Surrogate-model predictions

Within ML-HSE06, Hf on Al's site next to Li on Al's site in α-Al2O3 (remark: shallow levels aren't counted) is found to have an energy of the +2/+1 transition above the valence band top of 0.26 eV.
Interstitial Ni next to one Na atom in place of a host B atom in cubic BAs (F-43m) was studied in ML-HSE06 (remark: shallow levels aren't counted), where its +1/0 thermodynamic level (from VBM) equals 0.12 eV.
A complex of one Se atom in place of a host S atom and a single Zn atom replacing W at nearest-neighbour separation in bulk 2H-WS2 was studied in ML-predicted HSE06 (remark: shallow levels aren't counted), where its -2/-3 thermodynamic level (from VBM) equals 1.14 eV.
Within ML-estimated HSE06, the Li interstitial adjacent to the Cr_i defect in rock-salt MgO (remark: shallow levels aren't counted) is found to have a +3/+2 charge-state transition energy above the VBM of 2.75 eV.
The Hf_Si-Nb_Si complex in β-Si3N4 was studied in ML-predicted HSE06 (remark: shallow levels aren't counted), where its transition level above valence band (0/-1) equals 3.91 eV.
Within ML-HSE06, a complex of one B atom in place of a host Si atom and the Nb-on-Si substitution at nearest-neighbour separation in quartz (SiO2) (P3221) (remark: shallow levels aren't counted) is found to have a ε(+1/0) − E_V of 0.81 eV.
Within ML-estimated HSE06, substitutional O on the P sublattice beside C at a Ga site in zinc-blende GaP (F-43m) (remark: shallow levels aren't counted) is found to have a (-1/-2) level measured from the valence band maximum of 2.09 eV.
A nearest-neighbor pair of a Sn_Al substitution and a S_N substitution in wurtzite AlN (P63mc) was studied in ML-HSE06 (remark: shallow levels aren't counted), where its transition level above valence band (0/-1) equals 5.41 eV.
Within ML-predicted HSE06, Li substituting for Be paired with an O vacancy in wurtzite BeO (remark: shallow levels aren't counted) is found to have a ε(0/-1) − E_V of 5.14 eV.
The P_Y-Si_Y complex in bixbyite Y2O3 was studied in estimated HSE06 (remark: shallow levels aren't counted), where its position of the +1/-1 level above the VBM equals 4.47 eV.
A complex of one Cl atom in place of a host F atom and W occupying one Ca site at nearest-neighbour separation in fluorite CaF2 was studied in estimated HSE06 (remark: shallow levels aren't counted), where its transition level above valence band (-3/-4) equals 9.4 eV.
Hf on B's site next to a vacancy of B in c-BN was studied in ML-HSE06 (remark: shallow levels aren't counted), where its -1/-2 level relative to the VBM equals 3.22 eV.
Within ML-predicted HSE06, the Mg_C-Mn_i pair in 4H-SiC (remark: shallow levels aren't counted) is found to have a transition level above valence band (+2/+1) of 0.82 eV.
In on Sn's site next to interstitial Cu in rutile SnO2 was studied in ML-predicted HSE06 (remark: shallow levels aren't counted), where its transition level above valence band (+1/0) equals 2.07 eV.
Within ML-predicted HSE06, La substituting for Ga and Ni at an interstitial site on neighbouring sites in zinc-blende GaAs (remark: shallow levels aren't counted) is found to have a transition level above valence band (+2/+1) of 0.04 eV.
Within estimated HSE06, the C_O-Ge_Ga pair in β-Ga2O3 (remark: shallow levels aren't counted) is found to have a ε(+5/+1) above the valence band maximum of 1.95 eV.